Output of a DFT surrogate for materials that may not exist (not first-principles results):

[ML-r²SCAN] Re impurity in Cu at T = 500 K: free energy of segregation to grain boundaries = -0.26 eV
[ML-r²SCAN+rVV10 with HSE06 band edges] trigonal MgCdTe2 in P3m1, point defect V_Te, in the growth that favours it most (remark: further charges may be stable): formation energy with Fermi level in mid gap = 1.77 eV
[ML-r²SCAN] Ni3Ta on amorphous HfSiO4 (remark: a learned potential made the glass; this method failed a lab check): effective work function = 4.40 eV
[ML-r²SCAN+rVV10] Ra3Sr3Ti2Te5Se5 in P-1: predicted band gap = 1.10 eV
[ML-HSE06 + spin-orbit coupling] junction between Hg0.125Zn0.6875Cd0.1875S and Si1−xGex (x = 0.59375), coherently strained to (001)-oriented Si (remark: this method failed a lab check): electron barrier from the first layer into the second = 0.19 eV
[ML-r²SCAN] triclinic PbGeO4 in P-1: predicted band gap = 0.74 eV
[ML-r²SCAN] rhombohedral zinc metastannate in R-3, neutral point defect V_Sn, Sn-rich: formation energy = 10.00 eV
[ML-r²SCAN] Cu2HgO4 in I41/amd (remark: without LO-TO splitting): highest zone-center phonon frequency = 660 cm-1